At the ML-r²SCAN+rVV10 level, Ce (001) on top of lithium niobate-type LiTaO3 (10−10) (remark: this method failed a lab check) shows a work of separation W_sep of 1.79 J m⁻².

At the ML-r²SCAN+rVV10 level, Ir(001) on NbSi2(0001) (C40 structure) (remark: this method failed a lab check) shows a work of separation W_sep of 5.79 J m⁻².

At the ML-r²SCAN+rVV10 level, Fe(110) on LiGaO2(100) (β-NaFeO2 structure) (remark: this method failed a lab check) shows a work of separation W_sep of 2.29 J m⁻².

According to ML-r²SCAN+rVV10, Tl (0001) on top of wurtzite-type BeO (11−20) (remark: this method failed a lab check) has a work of separation W_sep of 0.35 J m⁻².

According to ML-r²SCAN+rVV10, Ga (010) on top of Si3N4 (0001) (α-silicon nitride type) (remark: this method failed a lab check) has a work of separation W_sep of 1.54 J m⁻².

At the ML-r²SCAN+rVV10 level, Ga (010) on top of Co2Si-type Ni2Si (100) (remark: this method failed a lab check) shows a work of separation W_sep of 2.67 J m⁻².

At the ML-r²SCAN+rVV10 level, Ga(010) on Sc-ended ScB2(0001) (aluminium diboride structure) (remark: this method failed a lab check) shows a work of separation W_sep of 2.84 J m⁻².

At the ML-r²SCAN+rVV10 level, Be(0001) on LiAlO2(100) (γ-LiAlO2 structure) (remark: this method failed a lab check) shows a work of separation W_sep of 0.37 J m⁻².